Properties predicted by machine learning for materials that may not exist (not first-principles results).

ML-r²SCAN+rVV10 predicts that the TaHPo$_2$(10-11) surface (#160) has an ionization energy of 4.62 eV.
ML-r²SCAN+U+rVV10 gives the TaY$_4$CsO$_9$(101) surface (#11) an ionization energy of 5.08 eV.
ML-r²SCAN gives the (0001) surface of CaMg2N2 (P-3m1) an ionization energy of 3.17 eV.
ML-r²SCAN+rVV10 gives the K$_3$Rb$_3$Si$_3$Pb$_2$Se$_5$S$_6$(20-1) surface (#12) an ionization energy of 4.37 eV.
ML-r²SCAN predicts that the YSr$_4$CsAs$_4$(010) surface (#8) has an ionization energy of 3.05 eV.
ML-r²SCAN predicts that the LiMg2IBr4 (001) surface (P-1) has an ionization energy of 7.11 eV.
ML-r²SCAN+U predicts that the Mn$_2$Cs$_3$F$_7$(001) surface (#139) has an ionization energy of 3.67 eV.
ML-r²SCAN predicts that the (102) surface of Li2Mg3SnP4 (I-42m) has an ionization energy of 4.74 eV.
ML-r²SCAN+rVV10 gives the GeH$_4$(001) surface (#15) an ionization energy of 7.99 eV.
ML-r²SCAN+rVV10 gives the LaHg$_2$Cl$_5$(010) surface (#13) an ionization energy of 7.26 eV.
ML-r²SCAN gives the orthorhombic Mo$_3$Lu$_2$O$_{12}$(110) surface an ionization energy of 8.10 eV.
ML-r²SCAN gives the (201) surface of RaLa2PtO5 (P4/mbm) an ionization energy of 3.68 eV.